Estimates from a network trained on simulations for materials that may not exist (not simulated directly):

tetragonal Ti2Sc3 (#139), (110) surface / an ML model of the study of adsorption in HSE06+D4 (starting from r2SCAN's structures) / energy of adsorption of NH3 from the D4-corrected HSE06 hybrid functional -1.44 eV
a-MgO-SiO2-Al2O3 (molar ratio 57.5:32:10.5) / ML-r2SCAN meta-GGA (remark: a learned potential made the glass) / formation energy per atom (ΔEf) -2.96 eV per atom
orthorhombic Mn3C (#62) / ML-r2SCAN meta-GGA / average linear thermal expansivity at T = 300 K 12.0 ppm/K
copper (110)/single-layer zirconium diselenide contact / ML-r2SCAN+rVV10 / rigid work of separation 1.13 J/m2
TaMn2 (Cmc21), Mn and Ta on each other's sites, charge: 0 / ML-r2SCAN meta-GGA / ΔE for site exchange of a nearby atom pair 0.92 eV
tetragonal ThOS (#129), Ho_Th defect / ML-HSE06 hybrid DFT (remark: further charges may be stable; 4f levels left out) / E(+1/0) - E_VBM 0.01 eV
orthorhombic Li3SbS4 (#31) / ML-r2SCAN+rVV10 / predicted Eg 2.61 eV
silicon (001) covered by Nb4N5, with O segregated at the interface / ML-r2SCAN with HSE06 band edges (remark: this method failed a lab check) / φBn 0.60 eV
Zn2As2O7 (C2/c), F on O's site, in the growth that favours it most / ML-r2SCAN with HSE06 band edges (remark: further charges may be stable) / formation energy ΔEf with the Fermi level at the center of the bandgap 0.50 eV
CaBi2Ta2O9 (Cmc21), W on Ta's site, in the growth that favours it most / ML-r2SCAN with HSE06 band edges (remark: further charges may be stable) / formation energy ΔEf with the Fermi level at the center of the bandgap -0.03 eV
tetragonal Ba16Ga56Pd7Rh (#139), Ba and Pd on each other's sites, charge: 0 / ML-r2SCAN meta-GGA / ΔE for site exchange of a nearby atom pair 2.73 eV
gallium phosphide (001) covered by VCoSi / ML-r2SCAN with HSE06 band edges (remark: this method failed a lab check) / φBn 1.23 eV
cesium lead chloride (100) [Pm-3m] grown on magnesium fluoride (100) [P42/mnm] / ML-r2SCAN+rVV10 with HSE06 band edges / valence band step from MgF2 to CsPbCl3 5.53 eV
monoclinic SmIn2TiNbO9 (#4) / ML-HSEsol / static k value 39.0
cubic MgTiIrAl (#216), Hg_i defect, in the growth that favours it most / ML-r2SCAN with HSE06 band edges (remark: further charges may be stable) / formation energy ΔEf with the Fermi level at the center of the bandgap 4.28 eV
monoclinic Pb3(SeO3)2Cl2 (#12) / ML-r2SCAN meta-GGA / predicted Eg 3.51 eV